Compound, Theory, Remark, CBO (Si0.25Ge0.75 − Si0.15625Ge0.84375) [eV]
interface of Ge0.84375Si0.15625 with Ge0.75Si0.25 on a (001) Si substrate, ML-HSE06 with spin–orbit coupling, this method failed a lab check, 0.0